Task: estimate the ML-r2SCAN+rVV10 result for a Mg (0001) coating on BeAl2O4 (100) (remark: this method failed a lab check).
Answer: W_sep 1.41 J/m2

Q: What does ML-r2SCAN+rVV10 give for an In (101) coating on TiAl-terminated Ti3AlC (111) (remark: this method failed a lab check)?
A: The W_sep is 2.60 J/m2.

Q: What does ML-r2SCAN+rVV10 give for a Pd (001) coating on Mo-terminated Mo2B (001) (remark: this method failed a lab check)?
A: The W_sep is 5.30 J/m2.

Task: estimate the ML-r2SCAN+rVV10 result for an Ir (001) coating on HfC (110) (remark: this method failed a lab check).
Answer: W_sep 5.45 J/m2

Task: estimate the ML-r2SCAN+rVV10 result for an AgMg (110) coating on corundum-structured Ga2O3 (0001) (remark: this method failed a lab check).
Answer: W_sep 1.77 J/m2

Q: What does ML-r2SCAN+rVV10 give for a Rh (111) coating on WSi2 (001) (remark: this method failed a lab check)?
A: The W_sep is 5.10 J/m2.

Task: estimate the ML-r2SCAN+rVV10 result for a Co (0001) coating on V-terminated V3Si (001) (remark: this method failed a lab check).
Answer: W_sep 4.34 J/m2

Task: estimate the ML-r2SCAN+rVV10 result for a CuAu (101) coating on B-terminated AlB2 (0001) (remark: this method failed a lab check).
Answer: W_sep 2.64 J/m2

Task: estimate the ML-r2SCAN+rVV10 result for a Cd (0001) coating on NaCl (001) (remark: this method failed a lab check).
Answer: W_sep 0.28 J/m2

Task: estimate the ML-r2SCAN+rVV10 result for a Sn (100) coating on GaN (10−10) (remark: this method failed a lab check).
Answer: W_sep 1.23 J/m2

Task: estimate the ML-r2SCAN+rVV10 result for Pt(001) on HfC(001) (rock salt structure) (remark: this method failed a lab check).
Answer: W_sep 3.70 J/m2

Task: estimate the ML-r2SCAN+rVV10 result for a Ga (010) coating on LiF (110) (remark: this method failed a lab check).
Answer: W_sep 0.35 J/m2

Task: estimate the ML-r2SCAN+rVV10 result for Bi(0001) on TiAl-ended Ti3AlN(111) (antiperovskite structure) (remark: this method failed a lab check).
Answer: W_sep 1.57 J/m2

Task: estimate the ML-r2SCAN+rVV10 result for a Hf (0001) coating on Si-terminated CoSi (111) (remark: this method failed a lab check).
Answer: W_sep 4.57 J/m2

Task: estimate the ML-r2SCAN+rVV10 result for a CoAl (110) coating on MoC (10−10) (remark: this method failed a lab check).
Answer: W_sep 4.47 J/m2

Q: What does ML-r2SCAN+rVV10 give for a Ru (0001) coating on Si-terminated Mo5Si3 (110) (remark: this method failed a lab check)?
A: The W_sep is 4.41 J/m2.

Task: estimate the ML-r2SCAN+rVV10 result for a Cu3Au (111) coating on MoB (112) (remark: this method failed a lab check).
Answer: W_sep 3.24 J/m2

Task: estimate the ML-r2SCAN+rVV10 result for a TiN (001) coating on WB (112) (remark: this method failed a lab check).
Answer: W_sep 2.13 J/m2

Task: estimate the ML-r2SCAN+rVV10 result for a Re (0001) coating on Sr-terminated SrMoO3 (001) (remark: this method failed a lab check).
Answer: W_sep 1.38 J/m2

Q: What does ML-r2SCAN+rVV10 give for a NiAl (110) coating on ZnF2 (100) (remark: this method failed a lab check)?
A: The W_sep is 0.89 J/m2.

Task: estimate the ML-r2SCAN+rVV10 result for an Al3Sc (111) coating on N-terminated tungsten carbide-structured TaN (0001) (remark: this method failed a lab check).
Answer: W_sep 4.40 J/m2

Task: estimate the ML-r2SCAN+rVV10 result for K(110) on LiGaO2(010) (β-NaFeO2 structure) (remark: this method failed a lab check).
Answer: W_sep 0.76 J/m2

Task: estimate the ML-r2SCAN+rVV10 result for a Pt3Sn (111) coating on NaTaO3 (120) (remark: this method failed a lab check).
Answer: W_sep 0.66 J/m2

Q: What does ML-r2SCAN+rVV10 give for a Bi (0001) coating on NaF (110) (remark: this method failed a lab check)?
A: The W_sep is 0.24 J/m2.